formula	symmetry	case	method	result
WRuCo<sub>4</sub>	P-6m2	(20-21) surface	ML-r2SCAN meta-GGA	surface energy σ 2.68 J/m^2
Sc<sub>2</sub>Cu<sub>2</sub>Sn	P4/mbm	-	ML-r2SCAN meta-GGA	E<sub>f</sub> -0.45 eV/atom
ZrNi<sub>3</sub>Ge<sub>2</sub>	C2/m	(110) surface	ML-r2SCAN meta-GGA	WF 4.24 eV
BaRuSb<sub>2</sub>	Cmcm	-	ML-r2SCAN meta-GGA	Drude plasma frequency 3.32 eV
C<sub>11</sub>H<sub>21</sub>AuCl<sub>4</sub>N<sub>2</sub>	Cmc2<sub>1</sub>	-	ML-r2SCAN+rVV10	hole mass 4.2 mₑ
magnesium in platinum at 900 K	-	-	ML-r2SCAN meta-GGA	grain boundary segregation free energy 0.06 eV
Rb3Mg2CoF9	P-3m1	-	ML-HSE06 hybrid DFT	predicted E<sub>gap</sub> 5.39 eV
NaH(100) (Fm-3m)/FeGa<sub>3</sub>(001) (P4<sub>2</sub>/mnm), fit 3	-	-	ML-r2SCAN+rVV10 with HSE06 band edges	ΔE<sub>v</sub> (NaH relative to FeGa<sub>3</sub>) -2.26 eV